Surrogate-model predictions

compound, theory, remark, work of separation [J/m²]
Pm-3n Mo3Ga(111) on Pm-3m Sr3SnO(100), estimated r²SCAN+rVV10, -, 2.25
Pm-3m NiAl(110) on Im-3m V(100), estimated r²SCAN+rVV10, -, 3.65
Fm-3m KI(110) on Cmc21 K2S3(010), estimated r²SCAN+rVV10, -, 0.28
P-3m1 SiTe2(10-10) on R-3m PdCoO2(0001), estimated r²SCAN+rVV10, -, 2.66
Fm-3m Cu(100) on Fm-3m Ca(110), estimated r²SCAN+rVV10, -, 1.89
gallium antimonide (110)/lead bromide (100) interface, estimated r²SCAN+rVV10, -, 0.31
film of cobalt aluminide (110) on Zr-terminated 211 MAX-structured zirconium tin carbide (0001), estimated r²SCAN+rVV10, "this method has passed no lab check, and failed one on pairs that react", 4.22
tungsten carbide (11-20)/tetragonal yttrium disilicide (103) interface, estimated r²SCAN+rVV10, -, 3.21
scandium monogermanide (111)/ruthenium aluminide (110) interface, estimated r²SCAN+rVV10, -, 3.14
R-3m PtTe(0001) on Cmcm Y3Ge4(001), estimated r²SCAN+rVV10, -, 1.2
tetrapalladium sulfide (100)/AuSn₄(001) interface, estimated r²SCAN+rVV10, -, 2.63
Fm-3m Co2MnSn(110) on P6/mmm TaB2(10-11), estimated r²SCAN+rVV10, -, 3.53
niobium(100)/dysprosium oxytelluride (103) interface, estimated r²SCAN+rVV10, this method failed a lab check: work of separation, 2.05
zinc telluride (110)/cubic zinc sulfide (110) interface, estimated r²SCAN+rVV10, -, 0.2
P4/nmm ZrSiSe(001) on P-3m1 Ge2Sb2Te5(0001), estimated r²SCAN+rVV10, this method failed a lab check: work of separation, 0.27
Fm-3m Ag(111) on P63/mmc Mo2GaC(0001), estimated r²SCAN+rVV10, -, 3.23
lanthanum oxyfluoride (100)/chromium sulfide bromide (001) interface, estimated r²SCAN+rVV10, -, 0.32
Pm-3m HoRh(110) on Pa-3 PdAs2(100), estimated r²SCAN+rVV10, -, 2.57
niobium pentoxide (100)/BaCu₂O₂(100) interface, estimated r²SCAN+rVV10, -, 1.58
Pm-3n Nb3Ge(111) on P63/mmc La(0001), estimated r²SCAN+rVV10, -, 2.81
indium monotelluride (110)/Ho₂O₂Se(01-11) interface, estimated r²SCAN+rVV10, this method failed a lab check: work of separation, 0.52
gadolinium orthogallate (100)/tin telluride (110) interface, estimated r²SCAN+rVV10, -, 0.49
hafnium dihydride (112)/strontium hafnate (001) interface, estimated r²SCAN+rVV10, this method failed a lab check: work of separation, 2.12
scandium monoselenide (100)/lithium telluride (111) interface, estimated r²SCAN+rVV10, this method failed a lab check: work of separation, 0.46
trigonal silica(10-10)/CuBS₂(101) interface, estimated r²SCAN+rVV10, -, 1.86
P63/mmc NiSb(10-10) on Pm-3m AuZn(100), estimated r²SCAN+rVV10, -, 1.72
osmium(10-10)/zinc germanium phosphide (100) interface, estimated r²SCAN+rVV10, this method failed a lab check: work of separation, 2.99
P213 FeSi(100) on P-3m1 MgO2H2(0001), estimated r²SCAN+rVV10, -, 0.46
Fd-3m LiZn(111) on P-62m Pt2Ge(10-10), estimated r²SCAN+rVV10, -, 2.79
tin(101)/Mo₃B₂(110) interface, estimated r²SCAN+rVV10, -, 3.18
zirconium dodecaboride (111)/TiIr₃(111) interface, estimated r²SCAN+rVV10, -, 5.88
ruthenium(10-10)/copper(110) interface, estimated r²SCAN+rVV10, -, 3.79